Estimates, from a fitted model

# ML-estimated longitudinal acoustic velocity [km·s⁻¹]; ML-estimated polycrystalline Young's modulus [GPa]; ML-estimated thermal conductivity [W/(m K)]; ML-estimated rigidity modulus [GPa]; ML-estimated melting temperature [K]
ZrCuW: 4.93 203 31.3 76 1843
F: 2.49 8.9 2.33 3.52 78.0
TlInSnS4 (space group Pnma, #62): 3.10 37.5 0.79 14.8 940
Na3ZrF7: 4.81 61 1.50 24.2 1009
Be2GeSiP4: 7.9 163 35.2 68 1748
Cu0.8Na0.2AlTe2: 3.59 48.0 2.18 18.5 1159
BaMgSn2O6: 6.2 198 4.61 78 1938
Fe0.9Ni0.1: 5.6 182 54 68 1644
B4N: 14.6 488 95 210 2244
Cu2NiZnSe4: 4.09 56 4.61 20.6 1052